Estimated by a model fitted to DFT

Q: What does ML-estimated HSE06 give for C on O's site next to Si on Zr's site in HfZrO4 (Pc) (an ordered alloy)?
A: The pair binding energy for a Fermi level at the host's own trapped hole's level is 1.9 eV.

Task: estimate the ML-predicted HSE06 result for Zr replacing an Al atom beside Sr at an Al site in zinc-blende AlAs (F-43m).
Answer: charge-conserving binding energy for Sr_Al(-1) + Zr_Al(+1) → Sr_Al–Zr_Al(0) 0.44 eV

Task: estimate the ML-r2SCAN result for interstitial gold diffusion in Ge (Fd-3m) (diamond-cubic, charge +1).
Answer: rate-limiting migration barrier 0.18 eV

Task: estimate the ML-estimated r2SCAN result for the interstitial Lu atom in charge state +3 in Si3N4 (P63/m) (β-phase).
Answer: migration barrier 0.39 eV

Task: estimate the ML-estimated HSE06 result for tantalum in place of one silicon atom next to a Cl_i interstitial in zircon, ZrSiO4.
Answer: binding energy (positive if they attract) (Ta_Si(0) + Cl_i(-1) → Ta_Si–Cl_i(-1)) 1.13 eV

Task: estimate the ML-predicted HSE06 result for an interstitial Ga atom in the first coordination shell of Be at a site normally held by Ga in wurtzite GaN.
Answer: Fermi-level-dependent binding energy at the valence band's top 3.78 eV

Task: estimate the ML-estimated HSE06 result for a nearest-neighbor pair of a Cl atom at an interstitial site and Be replacing a Ca atom in CaF2 (Fm-3m).
Answer: binding energy associated with Be_Ca(-2) + Cl_i(-1) → Be_Ca–Cl_i(-3) 0.16 eV

Task: estimate the estimated HSE06 result for Mn in place of one Al atom beside substitutional Fe on the Al sublattice in wurtzite AlN (remark: shallow levels aren't counted).
Answer: ε(+2/+1) referenced to the valence band edge 0.48 eV

Q: What does ML-estimated HSE06 give for substitutional Co on the Si sublattice beside Cl at a Si site in 4H-SiC?
A: The binding energy (positive if they attract) (Fermi level at the conduction band's bottom) is 0.1 eV.

Task: estimate the surrogate HSE06 result for Hf on O's site next to Zr on Hf's site in monoclinic HfO2 (remark: shallow levels aren't counted).
Answer: ε(+1/0) referenced to the valence band edge 3.83 eV

Q: What does ML-estimated HSE06 give for interstitial Pd diffusion in ZnTe (F-43m) (zinc-blende, charge +1)?
A: The migration barrier is 0.28 eV.

Q: What does ML-predicted HSE06 give for N on O's site next to interstitial H in litharge-type SnO?
A: The binding energy for N_O(-1) + H_i(+1) → N_O–H_i(0) is 1 eV.

Task: estimate the surrogate HSE06 result for Mg on the Ti site paired with a Na_i interstitial in anatase TiO2 (remark: shallow levels aren't counted).
Answer: +2/+1 thermodynamic level (from VBM) 0.7 eV

Q: What does surrogate HSE06 give for the first-neighbour pair formed by interstitial Cr and a vacancy left by a missing S atom in zinc-blende ZnS (F-43m)?
A: The binding energy at E_F = the valence band's top is -1.34 eV.

Q: What does ML-r2SCAN give for N on interstitial sites in charge state -1 in Al2O3 (corundum)?
A: The migration barrier is 1.94 eV.

Q: What does ML-HSE06 give for Ag on Si's site next to interstitial Li in silicon?
A: The binding energy of the pair in charge state +1 is 0.42 eV.

Q: What does ML-HSE06 give for a single Sc atom replacing Ga with Lu on the Ga sublattice as its nearest neighbour in crystalline InGaZnO4, with Ga and Zn ordered in rows?
A: The binding energy (positive if they attract) (between neutral defects) is 0.06 eV.

Q: What does surrogate r2SCAN give for interstitial Ti [+1] in wurtzite ZnO?
A: The kinetic barrier to long-range diffusion is 0.98 eV.

Q: What does estimated HSE06 give for the +2 state of the C interstitial in ZnSe (zinc-blende)?
A: The kinetic barrier to long-range diffusion is 0.94 eV.

Task: estimate the estimated r2SCAN result for the 0 state of Cr on interstitial sites in wurtzite BeO.
Answer: migration barrier 1.14 eV

Task: estimate the ML-HSE06 result for a N atom at an interstitial site next to a N atom at an interstitial site in α-quartz SiO2.
Answer: pair binding energy (N_i(0) + N_i(0) → N_i–N_i(0)) 2.9 eV

Q: What does estimated r2SCAN give for W migration by the interstitial mechanism in ZrO2 (P42/nmc) (tetragonal, charge +2)?
A: The migration barrier is 2.22 eV.

Q: What does estimated HSE06 give for Mo occupying one Si site and the Cr interstitial side by side in orthorhombic Si2N2O?
A: The pair binding energy for a Fermi level at the conduction band's bottom is 0.47 eV.

Q: What does ML-estimated HSE06 give for Sn on B's site next to Y on B's site in bulk hexagonal BN?
A: The binding energy (positive if they attract) (Sn_B(-1) + Y_B(0) → Sn_B–Y_B(-1)) is 0.66 eV.